Values estimated by a neural network for materials that may not exist:

When a neutral In vacancy (V_In) in Ca2InSbO6 (space group P21/c, #14) (under indium-rich conditions) is calculated with ML-r2SCAN+U, the defect formation energy is 9.2 eV.
When a-Ge0.33As0.43P0.04Te0.2 is calculated with ML-r2SCAN with HSE06's shift (remark: a learned potential made the glass; this method failed a lab check), the estimated Tauc gap is 0.5 eV.
When USnV2O10 (space group Fddd, #70) is calculated with ML-hybrid DFT (HSE06), the estimated band gap is 4.0 eV.
We ran ML-hybrid DFT (HSE06) on LiCu2AgP2S8 (space group P2, #3) and found that its electronic permittivity is 5.8.
We ran ML-r2SCAN+rVV10 with HSE06 band edges on monolayer h-BN on Pd(110) (remark: this method failed a lab check) and found that its electron barrier is 2.7 eV.
When Sr6Mn5H3O9F6 (space group P4nc, #104) is calculated with ML-r2SCAN+U and HSE06, the static permittivity is 15.
We ran ML-DFT (r2SCAN) on Ti3Sr/a-SiO2 (remark: a learned potential made the glass) and found that its unrelaxed work of separation is 2.6 J/m².
When Ruddlesden–Popper Ba3Sn2O7 is calculated with ML-r2SCANh, the static permittivity is 17.